Approximate values: calculated results with some random noise added.

The entry for substitutional In on Ge site 6 (3 Ti, 1 Ge and 2 Si neighbors) in the amorphous Ti0.33(Si,Ge)0.67 contact film on Si0.5Ge0.5 (sample 3) records the approximate HSE06 + spin-orbit coupling ΦBn shift as -0.1 eV.
Approximate HSE06 + spin-orbit coupling puts the ΦBn shift for P for Si in plane 2 (site 4, with 1 Ti and 4 Si as neighbours) at a contact of amorphous Ti0.33Si0.67 on Si, sample 2 at about -0.19 eV.
The approximate r2SCAN (VASP, relaxed) functional places the ΦBn shift for substitutional S on Si site 2 (2 Ti and 3 Si neighbors) in layer 1 of the a-Ti0.50Si0.50/Si interface (sample 6) at -0.09 eV.
We report the approximate HSE06 + spin-orbit coupling ΦBn shift for an amorphous Ti0.50Si0.50 contact on Si (wide sample 9) with Se in place of the Si atom at site 1 in the film (adjacent to 2 Ti and 2 Si) as -0.24 eV.
For the ΦBn shift for S for Ge in plane 1 (site 7, with 3 Ti, 1 Ge and 2 Si as neighbours) at a contact of amorphous Ti0.50(Si,Ge)0.50 on Si0.5Ge0.5, wide sample 2, the approximate HSE06 + spin-orbit coupling value is about 0.1 eV.
We report the approximate HSE06 + spin-orbit coupling ΦBn shift for Si-site Ga at the junction of amorphous Ti0.50(Si,Ge)0.50 with Si0.5Ge0.5 (sample no. 17, layer 4, site no. 1, local environment: 2 Ge, 2 Si) as 0.87 eV.
Within the approximate r2SCAN (VASP, relaxed) approximation, the ΦBn shift for substitutional P on Si site 3 (1 Ti, 1 Ge and 2 Si neighbors) in plane 1 of the amorphous Ti0.50(Si,Ge)0.50/Si0.5Ge0.5 interface (sample 1) takes the value -0.30 eV.
Checked the approximate r2SCAN (VASP, relaxed) ΦBn shift for a-Ni0.50Ge0.50/Ge interface model 3 with P_Ge in plane 3 (site 1, 4 Ge in the first shell) and got about -0.5 eV.
Approximate HSE06 + spin-orbit coupling | substitutional B on Si site 1 (1 Ti and 4 Si neighbors) in layer 1 of the a-Ti0.50Si0.50/Si interface (sample 23) | ΦBn shift | about 0.23 eV
Entry for Si-site Ga at the junction of amorphous Ti0.33(Si,Ge)0.67 with Si0.5Ge0.5 (sample no. 3, layer 3, site no. 1, local environment: 1 Ge, 3 Si): approximate r2SCAN (VASP, unrelaxed) ΦBn shift = 0.60 eV.
For P substituting for Ge in plane 4 (site 3, 2 Ge and 2 Si neighbors) at the a-Ti0.50(Si,Ge)0.50/Si0.5Ge0.5 interface, sample 22, approximate r2SCAN (VASP, unrelaxed) gives the ΦBn shift as -0.6 eV.
